Estimates, from a fitted model

# ML-estimated elastic constant C12 [GPa]; ML-estimated formation enthalpy [eV/atom]; ML-estimated highest optical phonon frequency [cm⁻¹]; ML-estimated Debye temperature [K]; ML-estimated volume modulus [GPa]
InTlO₂, 68 -1.37 506 245 86
CrNiRu, 172 0.01 267 485 226
KYS1.99Se0.01 (R-3m), 25.0 -2.19 280 329 46.9